Compound & Symmetry & System & Functional & Remark & Result \\
\hline
NiS2 bilayer & - & - & ML-r²SCAN+rVV10 & this method failed a lab check & work of separation 0.448 J/m² \\
VFeGeC & P-3m1 & - & ML-r2SCAN & - & modulus of rigidity 98 GPa \\
Fd-3m CoAl2O4(110) on Fd-3m MgSc2S4(110) & - & - & ML-r²SCAN+rVV10 with HSE06 band edges & - & barrier height for holes going from CoAl2O4 to MgSc2S4 -0.44 eV \\
Cu3NiP4O14 & Imm2 & - & ML-r2SCAN & without LO-TO splitting & highest phonon wavenumber at q = 0 (without LO–TO splitting) 1208 1/cm \\
Pm-3m NbO(100) on I4/mcm V5Si3(100) & - & - & ML-r²SCAN+rVV10 & this method failed a lab check & work of separation 4.27 J/m² \\
dicalcium silicate & P21/c & O-site vacancy (V_O) & ML-HSE06 & further charges may be stable & acceptor level (0/-) above E_v 6.31 eV \\
Mn2FeGeBr8 & Cmcm & - & ML-r²SCAN+rVV10 & - & modulus of rigidity 11.6 GPa \\
Sr3P6O6N8 & P-1 & N vacancy & ML-r²SCAN with HSE06 band edges & further charges may be stable & donor level (+/0) above E_v 2.88 eV \\